A fitted model's guesses for known or invented materials (not calculations).

Within ML-r²SCAN, BaCaSn16 (space group Fmmm) is found to have a plasma energy of 4.90 eV. Within ML-r²SCAN, monoclinic Pd8Hf3 (space group C2/m) is found to have a plasma energy of 3.43 eV. hexagonal Ca2IrGa3 (space group P63/mmc) was studied in ML-r²SCAN, where its plasma energy equals 3.57 eV. Within ML-r²SCAN+rVV10, Ag3MgCl8 (space group P1) is found to have a plasma energy of 0.99 eV.